compound	theory	remark	electron barrier [eV]
Ge–a-Zr0.9Mg0.1O1.9 interface	ML-r2SCAN with hybrid band edges	a learned potential made the glass; this method failed a lab check	2.2
GaN–a-Ir0.5Ga0.5O1.07N0.46 interface	ML-r2SCAN with hybrid band edges	a learned potential made the glass; this method failed a lab check	0.7
amorphous Ga0.9Si0.1O1.13N0.28 on GaN	ML-r2SCAN with hybrid band edges	a learned potential made the glass; this method failed a lab check	0.5
amorphous Si1O1.22N0.52 on SiGe	ML-r2SCAN with hybrid band edges	a learned potential made the glass; this method failed a lab check	3.1
GaN–a-Si0.8Zn0.2O1.8 interface	ML-r2SCAN with hybrid band edges	a learned potential made the glass; this method failed a lab check	3.0
4H-SiC–a-Sr0.9Zn0.1O interface	ML-r2SCAN with hybrid band edges	a learned potential made the glass; this method failed a lab check	-0.8
GaN–a-Hf0.9Si0.1O2 interface	ML-r2SCAN with hybrid band edges, after melting in r2SCAN	this method failed a lab check	2.1
amorphous Ca0.6Be0.4O1 on GaN	ML-r2SCAN with hybrid band edges	a learned potential made the glass; this method failed a lab check	1.5
monolayer MoS2–a-BTaO4 interface	ML-r2SCAN with hybrid band edges	a learned potential made the glass; this method failed a lab check	1.4
monolayer MoSe2–a-P0.8Y0.2O2.3 interface	ML-r2SCAN with hybrid band edges	a learned potential made the glass; this method failed a lab check	2.7
amorphous V0.8N0.2O1.7 on 4H-SiC	ML-r2SCAN with hybrid band edges	a learned potential made the glass; this method failed a lab check	-0.3
monolayer WS2–a-B0.8Hf0.2O1.37N0.15 interface	ML-r2SCAN with hybrid band edges	a learned potential made the glass; this method failed a lab check	2.5
4H-SiC–a-Ta2O5 interface	ML-r2SCAN with hybrid band edges	a learned potential made the glass; this method failed a lab check	0.4
Si3Ge–a-B0.9Sc0.1O1.29N0.14 interface	ML-r2SCAN with hybrid band edges	a learned potential made the glass; this method failed a lab check	3.5
GaN–a-Nb0.8Ti0.2O2.4 interface	ML-r2SCAN with hybrid band edges	a learned potential made the glass; this method failed a lab check	0.8
Ge–a-YSi1.09Ta0.27 interface	ML-r2SCAN with hybrid band edges	a learned potential made the glass; this method failed a lab check	1.5
GaN–a-Hf2Tb2O7 interface	ML-r2SCAN with hybrid band edges	a learned potential made the glass; this method failed a lab check; 4f levels left out	1.7
4H-SiC–a-Zr0.6Al0.4O1.8 interface	ML-r2SCAN with hybrid band edges	a learned potential made the glass; this method failed a lab check	0.7
monolayer WSe2–a-Ga0.8Mg0.2O1.4 interface	ML-r2SCAN with hybrid band edges	a learned potential made the glass; this method failed a lab check	-0.1
GaN–a-Nb0.7Al0.3O2.2 interface	ML-r2SCAN with hybrid band edges	a learned potential made the glass; this method failed a lab check	1.1
SiGe–a-B0.6Y0.4O1.29N0.14 interface	ML-r2SCAN with hybrid band edges	a learned potential made the glass; this method failed a lab check	2.7
amorphous Al0.6Si0.4O1.7 on In2AsP	ML-r2SCAN with hybrid band edges, after melting in r2SCAN	this method failed a lab check	4.0
amorphous Y0.7La0.3O1.09N0.27 on InP	ML-r2SCAN with hybrid band edges	a learned potential made the glass; this method failed a lab check	1.8
GaSb–a-Be0.8Ti0.2O1.2 interface	ML-r2SCAN with hybrid band edges	a learned potential made the glass; this method failed a lab check	1.9
4H-SiC–a-Al0.8Pr0.2O1.5 interface	ML-r2SCAN with hybrid band edges	a learned potential made the glass; this method failed a lab check; 4f levels left out	1.0
4H-SiC–a-Nb0.8Al0.2O2.3 interface	ML-r2SCAN with hybrid band edges	a learned potential made the glass; this method failed a lab check	-0.2
amorphous Al2Hf2O7 on 3C-SiC	ML-r2SCAN with hybrid band edges	a learned potential made the glass; this method failed a lab check	2.5
4H-SiC–a-Pr2Si2O7 interface	ML-r2SCAN with hybrid band edges	a learned potential made the glass; this method failed a lab check; 4f levels left out	1.6
4H-SiC–a-HoO0.91N0.39 interface	ML-r2SCAN with hybrid band edges	a learned potential made the glass; this method failed a lab check; 4f levels left out	-0.4
monolayer WS2–a-C0.7Zn0.3O1.7 interface	ML-r2SCAN with hybrid band edges	a learned potential made the glass; this method failed a lab check	1.8
GaN–a-Zr0.9Lu0.1O1.95 interface	ML-r2SCAN with hybrid band edges	a learned potential made the glass; this method failed a lab check	1.3
monolayer MoS2–a-Be0.6La0.4O1.03N0.11 interface	ML-r2SCAN with hybrid band edges	a learned potential made the glass; this method failed a lab check	3.4